According to ML-r2SCAN, Ba3SiO (space group R-3m, rhombohedral) has a shear modulus of 19.6 GPa.
At the ML-r2SCAN level, Cs2PtTe2 (space group C2/m, monoclinic) (remark: without LO-TO splitting) shows a highest zone-center phonon frequency of 177 cm⁻¹.